- Ca2Mn4Nb3Cu8Si4 (P4/mmm): ML-r2SCAN interband imaginary permittivity ε″ at 0.5 eV 47
- orthorhombic La2Ag3Ni5 (#72): ML-r2SCAN interband imaginary permittivity ε″ at 0.5 eV 79
- triclinic Au3Te6Se4 (#2): ML-r²SCAN+rVV10 interband imaginary permittivity ε″ at 0.5 eV 23.2
- HoNiIn4 (Cmcm): ML-r2SCAN interband imaginary permittivity ε″ at 0.5 eV 67
- Y2AgGa (Amm2): ML-r2SCAN interband imaginary permittivity ε″ at 0.5 eV 50
- Ca2CuIr2Al (Ibam): ML-r2SCAN interband imaginary permittivity ε″ at 0.5 eV 40.1
- SrRh2GaSi (P4/nmm): ML-r2SCAN interband imaginary permittivity ε″ at 0.5 eV 64
- tetragonal CoPt9Cu2 (#123): ML-r2SCAN interband imaginary permittivity ε″ at 0.5 eV 133
- orthorhombic NdAl12ZnGa3Fe (#36): ML-r2SCAN interband imaginary permittivity ε″ at 0.5 eV 151
- monoclinic La2Cu2Al (#15): ML-r2SCAN interband imaginary permittivity ε″ at 0.5 eV 78
- ScIn7Co4Pt4N4 (P4/mmm): ML-r2SCAN interband imaginary permittivity ε″ at 0.5 eV 47
- cubic Ta2MoSe (#225): ML-r2SCAN interband imaginary permittivity ε″ at 0.5 eV 41.9
- rhombohedral LaY2Cu2Ga2 (#166): ML-r2SCAN interband imaginary permittivity ε″ at 0.5 eV 36.7
- tetragonal Fe8AlGe2 (#123): ML-r2SCAN interband imaginary permittivity ε″ at 0.5 eV 65
- hexagonal V4ZnGaC2 (#187): ML-r2SCAN interband imaginary permittivity ε″ at 0.5 eV 52
- hexagonal Zr6Al6P2Ir5 (#174): ML-r2SCAN interband imaginary permittivity ε″ at 0.5 eV 44.4
- rhombohedral La2RuN (#166): ML-r2SCAN interband imaginary permittivity ε″ at 0.5 eV 25.6
- orthorhombic Ba2Ca3Sb6Se (#26): ML-r2SCAN interband imaginary permittivity ε″ at 0.5 eV 14.2
- YZr2Ni (P4mm): ML-r2SCAN interband imaginary permittivity ε″ at 0.5 eV 73
- cubic YRu4Ge (#216): ML-r2SCAN interband imaginary permittivity ε″ at 0.5 eV 89
- rhombohedral Pd3Au2Rh2 (#166): ML-r2SCAN interband imaginary permittivity ε″ at 0.5 eV 127
- La3YIn4Sn4Bi4 (P321): ML-r²SCAN+rVV10 interband imaginary permittivity ε″ at 0.5 eV 91
- orthorhombic Ti3Rh4Si4 (#71): ML-r2SCAN interband imaginary permittivity ε″ at 0.5 eV 44.4
- rhombohedral Y18V3AgSe36O (#148): ML-r2SCAN interband imaginary permittivity ε″ at 0.5 eV 9.5